Output of a DFT surrogate for materials that may not exist

1. crystalline LuScN2 on amorphous ZrO2 with 4.5 O/nm² between them: ML-DFT-r2SCAN (remark: a learned potential made the glass) work of separation with slabs frozen at the interface geometry 4.63 J/m^2
2. crystalline W3AlN4–a-HfO2 interface: ML-DFT-r2SCAN (remark: a learned potential made the glass) work of separation with slabs frozen at the interface geometry 2.11 J/m^2
3. crystalline Hf3W–a-Al2O3 interface: ML-DFT-r2SCAN (remark: a learned potential made the glass) work of separation with slabs frozen at the interface geometry 4.05 J/m^2
4. crystalline Hf3Au–a-HfO2 interface: ML-DFT-r2SCAN (remark: a learned potential made the glass) work of separation with slabs frozen at the interface geometry 3.88 J/m^2
5. Zn3Ta on amorphous SiO2: ML-DFT-r2SCAN (remark: a learned potential made the glass) work of separation with slabs frozen at the interface geometry 0.28 J/m^2
6. largely disordered PbW–a-ZrO2 interface: ML-DFT-r2SCAN (remark: a learned potential made the glass) work of separation with slabs frozen at the interface geometry 0.67 J/m^2
7. crystalline Y3Pd–a-Al2O3 interface, with 4.5 interfacial O atoms per nm²: ML-DFT-r2SCAN (remark: a learned potential made the glass) work of separation with slabs frozen at the interface geometry 3.58 J/m^2
8. Cu3Ta–a-Al2O3 interface, with 4.5 interfacial O atoms per nm²: ML-DFT-r2SCAN (remark: a learned potential made the glass) work of separation with slabs frozen at the interface geometry 2.50 J/m^2
9. largely disordered Cu3Ba–a-Al2O3 interface: ML-DFT-r2SCAN (remark: a learned potential made the glass) work of separation with slabs frozen at the interface geometry 2.16 J/m^2
10. crystalline AlTa–a-Al2O3 interface, with 2 interfacial O atoms per nm²: ML-DFT-r2SCAN (remark: a learned potential made the glass) work of separation with slabs frozen at the interface geometry 2.35 J/m^2
11. crystalline MoNiN2–a-ZrO2 interface: ML-DFT-r2SCAN (remark: a learned potential made the glass) work of separation with slabs frozen at the interface geometry 1.97 J/m^2
12. crystalline Nb3WC4–a-HfSiO4 interface, with 7 interfacial O atoms per nm²: ML-DFT-r2SCAN (remark: a learned potential made the glass) work of separation with slabs frozen at the interface geometry 1.33 J/m^2
13. Fe3Si–a-SiO2 interface: ML-DFT-r2SCAN (remark: a learned potential made the glass) work of separation with slabs frozen at the interface geometry 0.85 J/m^2
14. Mn3Mo–a-ZrO2 interface: ML-DFT-r2SCAN (remark: a learned potential made the glass) work of separation with slabs frozen at the interface geometry 2.94 J/m^2
15. MoHf–a-HfO2 interface: ML-DFT-r2SCAN (remark: a learned potential made the glass) work of separation with slabs frozen at the interface geometry 3.55 J/m^2
16. CdSr–a-ZrO2 interface: ML-DFT-r2SCAN (remark: a learned potential made the glass) work of separation with slabs frozen at the interface geometry 2.43 J/m^2
17. crystalline TiAlC2–a-ZrO2 interface: ML-DFT-r2SCAN (remark: a learned potential made the glass) work of separation with slabs frozen at the interface geometry 3.73 J/m^2
18. crystalline HfTa on amorphous HfSiO4: ML-DFT-r2SCAN (remark: a learned potential made the glass) work of separation with slabs frozen at the interface geometry 2.89 J/m^2
19. crystalline AlSc on amorphous Al2O3: ML-DFT-r2SCAN (remark: a learned potential made the glass) work of separation with slabs frozen at the interface geometry 3.22 J/m^2
20. largely disordered BeTa–a-HfO2 interface: ML-DFT-r2SCAN (remark: a learned potential made the glass) work of separation with slabs frozen at the interface geometry 3.67 J/m^2
21. Al3Si–a-HfO2 interface: ML-DFT-r2SCAN (remark: a learned potential made the glass) work of separation with slabs frozen at the interface geometry 2.27 J/m^2
22. NiMo–a-ZrO2 interface: ML-DFT-r2SCAN (remark: a learned potential made the glass) work of separation with slabs frozen at the interface geometry 2.48 J/m^2
23. crystalline Ag3Ti–a-SiO2 interface: ML-DFT-r2SCAN (remark: a learned potential made the glass) work of separation with slabs frozen at the interface geometry 1.08 J/m^2
24. crystalline Al–a-SiO2 interface: ML-DFT-r2SCAN (remark: a learned potential made the glass) work of separation with slabs frozen at the interface geometry 0.87 J/m^2